{"formula": "CaN4Sn4Sr", "sg": "#194", "xc": "ML-r2SCAN meta-GGA", "gap slope with pressure [meV/GPa]": -48}
{"formula": "P5Sc", "sg": "#11", "xc": "ML-r2SCAN meta-GGA", "electron polaron binding [meV]": 4}